# Neural-network predictions for real and hypothetical materials (not calculations)

- InAlSb2 in P-4m2, Sb vacancy: ML-DD-RSH-CAM (remark: further charges may be stable) transition level above valence band (0/-1) 0.81 eV
- ordered Mg<sub>0.5</sub>Zn<sub>0.5</sub>GeAs<sub>2</sub> in I-4, missing As atom (v<sub>As</sub>): ML-DD-RSH-CAM (remark: further charges may be stable) transition level above valence band (0/-1) 0.57 eV
- ScAuSn in F-43m, H interstitial defect (H<sub>i</sub>): ML-r²SCAN with HSE06 band edges (remark: further charges may be stable) transition level above valence band (0/-1) 0.08 eV
- Sr<sub>2</sub>BiScO<sub>6</sub> in P2<sub>1</sub>/c, Mn atom occupying a Sc lattice site (Mn<sub>Sc</sub>): ML-r²SCAN with HSE06 band edges (remark: further charges may be stable) transition level above valence band (0/-1) 2.76 eV
- Sb<sub>2</sub>O<sub>3</sub> in Pccn, Te atom occupying a Sb lattice site (Te<sub>Sb</sub>): ML-r²SCAN with HSE06 band edges (remark: further charges may be stable) transition level above valence band (0/-1) 2.30 eV
- C2H6N10 in P-1, S on N's site: ML-r²SCAN with HSE06 band edges (remark: further charges may be stable) transition level above valence band (0/-1) 3.56 eV
- CaMoO<sub>4</sub> in I4<sub>1</sub>/a, H interstitial defect (H<sub>i</sub>): ML-HSE06 (remark: further charges may be stable) transition level above valence band (0/-1) 4.71 eV
- RbSbClF3 in P-1, interstitial Cl: ML-HSE06 (remark: further charges may be stable) transition level above valence band (0/-1) 1.83 eV
- GdSbSiO<sub>6</sub> in P312, Ge atom occupying an O lattice site (Ge<sub>O</sub>): ML-r²SCAN with HSE06 band edges (remark: further charges may be stable) transition level above valence band (0/-1) 4.22 eV
- AgRhO2 in R-3m, N on O's site: ML-DD-RSH-CAM (remark: further charges may be stable) transition level above valence band (0/-1) 1.27 eV
- ZnGa<sub>2</sub>SiAs<sub>4</sub> in I-42m, Li atom occupying a Zn lattice site (Li<sub>Zn</sub>): ML-HSE06 (remark: further charges may be stable) transition level above valence band (0/-1) 0.02 eV
- MoTe<sub>2</sub> in P-6m2, As atom occupying a Te lattice site (As<sub>Te</sub>): ML-r²SCAN+rVV10 with HSE06 band edges (remark: further charges may be stable) transition level above valence band (0/-1) 0.19 eV
- C6H6ClO2PSn in P-1, Cl vacancy: ML-HSE06 (remark: further charges may be stable) transition level above valence band (0/-1) 3.41 eV
- YSc2N3 in P-3m1, Ca on Y's site: ML-HSE06 (remark: further charges may be stable) transition level above valence band (0/-1) 0.01 eV
- Sr<sub>3</sub>Sb<sub>14</sub> in P2<sub>1</sub>/c, O atom occupying a Sb lattice site (O<sub>Sb</sub>): ML-r²SCAN with HSE06 band edges (remark: further charges may be stable) transition level above valence band (0/-1) 0.41 eV
- NaAlTeS in Cc, Al vacancy: ML-HSE06 (remark: further charges may be stable) transition level above valence band (0/-1) 1.34 eV
- LaAgSe2 in P212121, Ag vacancy: ML-HSE06 (remark: further charges may be stable) transition level above valence band (0/-1) 0.03 eV
- AgBi<sub>3</sub>O<sub>2</sub>(PO<sub>4</sub>)<sub>2</sub> in P1, Ag self-interstitial (Ag<sub>i</sub>): ML-r²SCAN with HSE06 band edges (remark: further charges may be stable) transition level above valence band (0/-1) 2.56 eV
- MgGeSb<sub>2</sub> in I-42d, C atom occupying a Sb lattice site (C<sub>Sb</sub>): ML-HSE06 (remark: further charges may be stable) transition level above valence band (0/-1) 0.01 eV
- Mg<sub>2</sub>HfSnN<sub>4</sub> in P2/m, C atom occupying a N lattice site (C<sub>N</sub>): ML-HSE06 (remark: further charges may be stable) transition level above valence band (0/-1) 0.73 eV
- Sc6MoWN10 in P2221, P on N's site: ML-HSE06 (remark: further charges may be stable) transition level above valence band (0/-1) 1.75 eV
- CaAs<sub>2</sub>F<sub>12</sub> in P-1, F self-interstitial (F<sub>i</sub>): ML-HSE06 (remark: further charges may be stable) transition level above valence band (0/-1) 3.27 eV
- Dy<sub>2</sub>Ge<sub>6</sub>Se<sub>9</sub> in P-31m, missing Ge atom (v<sub>Ge</sub>): ML-r²SCAN+rVV10 with HSE06 band edges (remark: further charges may be stable; 4f levels left out) transition level above valence band (0/-1) 0.01 eV
- TcH<sub>12</sub>C<sub>19</sub>ClO<sub>6</sub> in P4mm, N atom occupying an O lattice site (N<sub>O</sub>): ML-DD-RSH-CAM (remark: further charges may be stable) transition level above valence band (0/-1) 2.94 eV